SrCd2O4 (space group I41/a) was studied in ML-r2SCANh, where its low-frequency dielectric constant equals 12.
a-Te₅₉Sr₄₁ was studied in ML-r2SCAN+rVV10 (remark: a learned potential made the glass), where its density equals 5.0 g cm⁻³.
MgH2P2O7 (space group C2/c) was studied in ML-r2SCAN, without spin-orbit coupling, over all directions, where its average electron effective mass equals 0.5 m₀.
Within ML-r2SCAN+U, monoclinic VNa₃F₆ (1 0 0) (from the bulk band edges) is found to have an IP of 4.8 eV.
monolayer h-BN on RuO2(110) was studied in ML-r2SCAN+rVV10, where its unrelaxed interfacial cleavage energy equals 0.4 J/m2.
Within ML-r2SCAN+rVV10, Sn(100) on BeAl2O4(101) (olivine structure) (remark: this method failed a lab check) is found to have a reversible work per unit area to separate the interface into two free surfaces of 0.6 J/m2.
Within ML-DFT (r2SCAN), Hg₃Al₃SmAs₄P₂ (space group P1̄) is found to have an ε_elec from r2SCAN of 12.
Within ML-r2SCAN+rVV10 with HSE06 band edges, YZn(110) [Pm3̄m] on AlNbO₄(001) [C2/m] (remark: this method failed a lab check) is found to have an electron injection barrier of 0.4 eV.
Cu₃NbS₄(100) [P4̄3m] with a CsBr(110) [Pm3̄m] overlayer was studied in ML-r2SCAN+rVV10 with HSE06 band edges, where its valence band step from the substrate to the film equals -1.1 eV.
Within ML-hybrid DFT (HSE06), a La atom occupying a B lattice site in MoB₂O₆ (space group P2) (remark: further charges may be stable) is found to have a (+1/0) defect level above the top of the valence band of 1.4 eV.
Within ML-r2SCAN+rVV10, Ga₃AuPr (1 0 0) (space group I4mm) is found to have a γ_surf of 1.2 J/m2.
Cd₇Ag₂S₈ (1 1 6) (space group I4̄m2) (from the bulk band edges) was studied in ML-hybrid DFT (HSE06), where its IP equals 6.3 eV.
the junction between β-(InₓGa₁₋ₓ)₂O₃ (x = 0.125) and β-AlInₓGa₁₋ₓO₃ (x = 0.5) on a (010) β-Sc₂O₃ substrate was studied in an ML model of a dielectric-dependent hybrid with spin–orbit coupling (remark: this method failed a lab check), where its valence band step from the second layer to the first layer equals 0.0 eV.
Within ML-r2SCAN+rVV10 with HSE06 band edges, Sr₄As₂O(001) [I4/mmm] with a Cu₃TaSe₄(100) [P4̄3m] overlayer is found to have a valence band step from the substrate to the film of -1.4 eV.
TaB2 on Si(001) was studied in ML-r2SCAN with HSE06 band edges (remark: this method failed a lab check), where its electron injection barrier equals 0.4 eV.
S/Se site exchange in Mn₁₅Cs₂Se₁₄S₃ (space group Immm) (charge: 0) was studied in ML-DFT (r2SCAN), where its energy cost of swapping two nearby atoms equals 0.0 eV.
Within ML-DFT (r2SCAN), YbNa₂P₂O₇ (space group P1̄) is found to have a mh* of 42 m₀.
A native Hg interstitial in Be₇HgTe₈ (space group F4̄3m) was studied in ML-r2SCAN+rVV10 with HSE06 band edges (remark: further charges may be stable), where its (+1/0) defect level above the top of the valence band equals 1.0 eV.
Within ML-r2SCAN+rVV10 with HSE06 band edges, GaAs(110) [F4̄3m] with a KZnF₃(100) [Pm3̄m] overlayer is found to have a valence band step from the substrate to the film of -3.2 eV.
Within ML-r2SCAN, quasi-harmonic to first order, ZnCdPd₂ (space group P6/mmm) is found to have an average linear CTE at 300 K (r2SCAN) of 15 10⁻⁶/K.
Au(111) on TiO2-ended SrTiO3(001) (cubic perovskite structure) was studied in ML-r2SCAN+rVV10 with HSE06 band edges, where its electron injection barrier equals 0.9 eV.
Al₂NbTa (space group P4/mmm) was studied in ML-DFT (r2SCAN), where its predicted band gap equals 0.0 eV.
InCuTeS (space group Cc) was studied in ML-HSE06, on the structure from LAK, where its ε∞ (HSE06) equals 9.
Within ML-r2SCAN with HSE06's shift, a-PbO-SrO-SiO₂ (21 mol% SrO and 12 mol% SiO₂, balance PbO) (remark: a learned potential made the glass; this method failed a lab check) is found to have a predicted Tauc-plot optical bandgap of 2.8 eV.
GeNi₁₄CoCe₁₆N₃₂ (space group I4/m) was studied in ML-DFT (r2SCAN), where its bulk elastic modulus equals 191 GPa.
Within ML-hybrid DFT (HSE06), Hf₇MnO₁₆ (1 0 1) (space group P1) (from the bulk band edges) is found to have an IP of 7.7 eV.
Within ML-r2SCAN+D3, a-Te₆₄S₁₇As₁₁Si₈ (remark: a learned potential made the glass) is found to have a predicted gap without tail states of 1.1 eV.
A neutral vacant Ti site in Pd₂Ni₉Co₉Ti₁₁ (space group P4mm) (Ti-rich) was studied in ML-DFT (r2SCAN), where its E_f equals 2.1 eV.
a Lu₃Fe gate on a-ZrO₂ was studied in ML-DFT (r2SCAN) (remark: a learned potential made the glass; this method failed a lab check), where its effective workfunction Φ_eff equals 3.6 eV.
Within ML-HSE06+D3, Cd₉O₉HF (space group Pm) is found to have a predicted band gap of 1.2 eV.
Within ML-DFT (r2SCAN), Sc₃Y₂LaS₃O₆ (space group P4/nmm) is found to have an average electron effective mass of 0.6 m₀.
Fm-3m RbF(100) on I-4 Cu2ZnSnS4(001) was studied in ML-r2SCAN+rVV10 with HSE06 band edges, where its valence band step from the substrate to the film equals -4.0 eV.